# Approximate values from a learned model

Calculations on the sodium yttrium scandium sulfide Na3Y2ScS6 (No. 12) with ML-r²SCAN (remark: without LO-TO splitting) yield a highest optical phonon frequency at Γ of 310 cm^-1.